Estimates for ideal, clean interfaces

According to estimated r2SCAN+rVV10, the trigonal praseodymium(III) oxide (0001)/cubic thallium bromide (110) interface has a work of separation of 0.56 J/m².

According to estimated r2SCAN+rVV10, the monoclinic CuAl(001)/cubic ZrIr3(100) interface has a work of separation of 5.93 J/m².

According to estimated r2SCAN+rVV10, lithium(110) in contact with Mo-terminated rhombohedral MoB2-type molybdenum diboride (0001) (remark: this method has passed no lab check, and failed one on pairs that react) has a work of separation of 2.08 J/m².

According to estimated r2SCAN+rVV10, the hexagonal lanthanum(0001)/C15 ScNi2(111) interface has a work of separation of 3.19 J/m².

At the estimated r2SCAN+rVV10 level, R-3m Sr2NI(0001) on Fm-3m HfO2(111) shows a work of separation of 0.19 J/m².

At the estimated r2SCAN+rVV10 level, the tetragonal manganese aluminum (201)/orthorhombic tetraindium triselenide (100) interface (remark: this method failed a lab check: work of separation) shows a work of separation of 1.75 J/m².

According to estimated r2SCAN+rVV10, the MAX-phase Zr2InN(0001)/cubic zirconium nitride (100) interface has a work of separation of 2.39 J/m².

According to estimated r2SCAN+rVV10, the tetragonal iron platinum (100)/orthorhombic YCuS2(100) interface (remark: this method failed a lab check: work of separation) has a work of separation of 1.38 J/m².

At the estimated r2SCAN+rVV10 level, the body-centered tetragonal indium(110)/monoclinic niobium ditelluride (10-1) interface shows a work of separation of 0.63 J/m².

At the estimated r2SCAN+rVV10 level, the hexagonal Pm(0001)/zircon-type calcium chromate (100) interface (remark: this method failed a lab check: work of separation) shows a work of separation of 2.86 J/m².

According to estimated r2SCAN+rVV10, the MAX-phase Ti2AlN(0001)/orthorhombic barium disilicate (100) interface (remark: this method failed a lab check: work of separation) has a work of separation of 0.35 J/m².

According to estimated r2SCAN+rVV10, R-3m Pt3Te4(0001) on P-62m CaAgP(0001) (remark: this method failed a lab check: work of separation) has a work of separation of 0.79 J/m².

According to estimated r2SCAN+rVV10, the rutile iridium oxide (110)/orthorhombic FeAl3Si2(100) interface has a work of separation of 3.31 J/m².

According to estimated r2SCAN+rVV10, the tetragonal Mn3Ga(001)/tetragonal NbPd3(001) interface has a work of separation of 4.74 J/m².

At the estimated r2SCAN+rVV10 level, the trigonal zirconium diselenide (0001)/orthorhombic bismuth oxysulfide (110) interface shows a work of separation of 0.34 J/m².

According to estimated r2SCAN+rVV10, Fm-3m NbC(100) on Cmcm NbB(111) has a work of separation of 3.3 J/m².